Machine-learning estimates for real and hypothetical materials (not first-principles results).

We ran ML-r2SCAN+rVV10 on P63/mmc Ti2AlN(0001) on Cmcm YGe(111) (remark: this method failed a lab check) and found that its work of separation per unit area is 3.3 J/m2.
We ran ML-r2SCAN+rVV10 on zinc-blende aluminum antimonide (110) covered by cubic strontium fluoride (110) (remark: this method failed a lab check) and found that its work of separation per unit area is 0.8 J/m2.
We ran ML-r2SCAN+rVV10 on Fm-3m Fe3Si(110) on Pm-3m ErMg(100) (remark: this method failed a lab check) and found that its work of separation per unit area is 3.0 J/m2.
We ran ML-r2SCAN+rVV10 on P-4m2 InGaP2(112) [zincblende (110)] on Fm-3m BaSe(100) (remark: this method failed a lab check) and found that its work of separation per unit area is 0.4 J/m2.
We ran ML-r2SCAN+rVV10 on rhombohedral RbNdS2(10-14) covered by cubic gallium nitride (110) (remark: this method failed a lab check) and found that its work of separation per unit area is 0.9 J/m2.
We ran ML-r2SCAN+rVV10 on Fd-3m HfW2(111) on Imm2 SrSi6N8(010) (remark: this method failed a lab check) and found that its work of separation per unit area is 3.8 J/m2.
We ran ML-r2SCAN+rVV10 on Fm-3m NaBr(110) on P6322 BaAl2O4(0001) (remark: this method failed a lab check) and found that its work of separation per unit area is 0.9 J/m2.
When orthorhombic LaOS(201) covered by cubic FeNi3(100) is calculated with ML-r2SCAN+rVV10 (remark: this method failed a lab check), the work of separation per unit area is 2.0 J/m2.
When P63/mmc BN(0001) on I-42d CuGaTe2(110) is calculated with ML-r2SCAN+rVV10 (remark: this method failed a lab check), the work of separation per unit area is 0.2 J/m2.
When cubic manganese sulfide (100) covered by orthorhombic silicon diselenide (110) is calculated with ML-r2SCAN+rVV10 (remark: this method failed a lab check), the work of separation per unit area is 0.3 J/m2.
When tetragonal InGaAs2(112) [zincblende (110)] covered by cubic lutetium monosulfide (100) is calculated with ML-r2SCAN+rVV10 (remark: this method failed a lab check), the work of separation per unit area is 1.2 J/m2.
When rhombohedral Ba3As2O8(01-12) covered by cubic magnesium aluminate (100) is calculated with ML-r2SCAN+rVV10 (remark: this method failed a lab check), the work of separation per unit area is 1.9 J/m2.
When cubic Li2AgSb(100) covered by orthorhombic Pd3S(110), coincidence cell 3 is calculated with ML-r2SCAN+rVV10 (remark: this method failed a lab check), the work of separation per unit area is 2.0 J/m2.
When tetragonal tin dioxide (101) covered by tetragonal lanthanum oxyfluoride (101) is calculated with ML-r2SCAN+rVV10 (remark: this method failed a lab check), the work of separation per unit area is 1.8 J/m2.
We ran ML-r2SCAN+rVV10 on rhombohedral RbLaS2(0001) covered by cubic zirconia(110) (remark: this method failed a lab check) and found that its work of separation per unit area is 0.3 J/m2.
When orthorhombic AlGaN2(100) [wurtzite (11-20)] covered by cubic Ca3SnO(100) is calculated with ML-r2SCAN+rVV10 (remark: this method failed a lab check), the work of separation per unit area is 1.5 J/m2.